Compound  Functional  Remark  Result
a-(La$_{2}$O$_{3}$)$_{0.551}$(SiO$_{2}$)$_{0.305}$(Ta$_{2}$O$_{5}$)$_{0.144}$  ML-r2SCAN with HSE06's shift  a learned potential made the glass; this method failed a lab check  predicted Tauc gap energy E$_{T}$ 5.30 eV
TiN (001) in contact with YPO$_{4}$ (100)  ML-r2SCAN+rVV10  this method failed a lab check  W$_{sep}$ 0.77 J m-2